Machine-learning estimates, not calculations

Calculations on $\mathrm{V_{Si}}$-mediated $\mathrm{Ba_{Si}}$ diffusion in fluorite-type nickel disilicide with ML-predicted r2SCAN meta-GGA yield a migration barrier of 2.19 eV.
With ML-predicted r2SCAN meta-GGA, we obtain for $\mathrm{V_{Si}}$-mediated $\mathrm{F_{Si}}$ diffusion in silicon (singly negative) a migration barrier of 1.92 eV.
Calculations on $\mathrm{V_{C}}$-mediated $\mathrm{Ag_{C}}$ diffusion in rock salt tantalum carbide with ML-r2SCAN meta-GGA yield a migration barrier of 4.31 eV.
Calculations on Ga diffusing interstitially in bixbyite indium oxide (triply positive) with ML-predicted r2SCAN meta-GGA yield a migration barrier of 0.95 eV.
With estimated r2SCAN meta-GGA, we obtain for N diffusing interstitially in zircon-type hafnium silicate (singly negative) a migration barrier of 1.27 eV.
With surrogate r2SCAN meta-GGA, we obtain for $\mathrm{V_{Cu}}$-mediated $\mathrm{P_{Cu}}$ diffusion in copper a migration barrier of 0.88 eV.
With estimated r2SCAN meta-GGA, we obtain for $\mathrm{V_{Ti}}$-mediated $\mathrm{Ni_{Ti}}$ diffusion in rutile titanium dioxide (doubly negative) a migration barrier of 2.08 eV.
Calculations on Ga migration by the vacancy mechanism in Nb [Im-3m] (bcc, on Nb's site, paired with a vacancy of Nb) with ML-estimated r2SCAN meta-GGA yield a migration barrier of 1.02 eV.